the (010) monoclinic SiTeO4 surface (P2/c) (from the bulk band edges) was studied in ML-r2SCAN+U, where its ionization energy equals 7.32 eV.
Within ML-DFT (r2SCAN), the (0001) trigonal Cd2TeS surface (P3m1) (from the bulk band edges) is found to have an ionization energy of 5.42 eV.
the (10-10) trigonal NaLiZnS2 surface (P3m1) (from the bulk band edges) was studied in ML-hybrid DFT (HSE06), where its ionization energy equals 4.86 eV.
Within ML-hybrid DFT (HSE06), a (10-10)-oriented surface of hexagonal Eu3WO6(BO3) (P63) (from the bulk band edges) is found to have an ionization energy of 7.61 eV.